crystal	symmetry	system	method	remark	formation energy with Fermi level in mid gap [eV]
PrScO3	Ibca	Zr on Pr's site, in the growth that favours it most	ML-r2SCAN with HSE06 band edges	further charges may be stable	-1.2